Predictions of a model fitted to DFT for materials that may not exist.

crystal & symmetry & functional & visible light transmittance of a 10 nm film [%] \\
\hline
Cr$_{4}$Nb$_{4}$Ta$_{3}$ & C2/m & ML-DFT-r2SCAN & 15.6 \\
Hf4AuC2N & R-3m & ML-DFT-r2SCAN & 36.7 \\
Y4TiCu2 & R-3m & ML-DFT-r2SCAN & 34.0 \\
Ti$_{5}$ZrSb$_{2}$ & P-4m2 & ML-DFT-r2SCAN & 24.8 \\
Ca5Y2Cr2Pt9 & Pmn21 & ML-DFT-r2SCAN & 29.6 \\
Ca8PdPt5 & I-4 & ML-DFT-r2SCAN & 37.9 \\
Zr4MnTi3 & P4/mmm & ML-DFT-r2SCAN & 25.3 \\
La2Ni4Al3Sn & P-4m2 & ML-DFT-r2SCAN & 31.5 \\
NiAs3 & Im-3 & ML-DFT-r2SCAN & 17.4 \\
MoV$_{13}$AlZr$_{35}$Mg$_{28}$ & P4/mmm & ML-DFT-r2SCAN & 20.5 \\
Sc2Ru5Cr2As & P4/mbm & ML-DFT-r2SCAN & 15.5 \\
Cr$_{8}$ThB$_{2}$ & C2/m & ML-DFT-r2SCAN & 16.0 \\